Properties predicted by machine learning.

Crystal  Space group  Case  Functional  Surface energy [J/m2]
6H-Ba3NiRu2O9  -  (10-17) facet  ML-r²SCAN+U+rVV10  1.26
LaYPd4In2  R3m  (11-20) facet  ML-r2SCAN  1.10
Ge2SbTe6  C2/c  (010) surface  ML-r²SCAN+rVV10  0.27
IrGe  P63/mmc  (10-10) facet  ML-r2SCAN  1.42
Nb5GaC2  Immm  (103) facet  ML-r2SCAN  2.21
Ta3Ru3Cu2  Pmmm  (111) facet  ML-r2SCAN  2.59
Cu2SiO4  I41/a  (211) surface  ML-r²SCAN+U  1.25
Y4CoSb3  R-3m  (0001) facet  ML-r2SCAN  0.96
Nb36PdGa23  Pmm2  (100) surface  ML-r2SCAN  2.22
Mg2Ge2As3P  C2  (10-1) facet  ML-r²SCAN+rVV10  0.86
Ti2Se3S  P-3m1  (0001) facet  ML-r²SCAN+rVV10  0.16
Sr4In2O7  P21/c  (001) surface  ML-r2SCAN  0.83
GeTi4C5  I-4m2  (001) surface  ML-r2SCAN  1.58
CdGa4Sb4Te  R3m  (0001) facet  ML-r²SCAN+rVV10  0.66
Ta2SnSe7  C2/m  (401) surface  ML-r²SCAN+rVV10  0.21
CaFeAl9  P63/mmc  (21-30) facet  ML-r2SCAN  1.12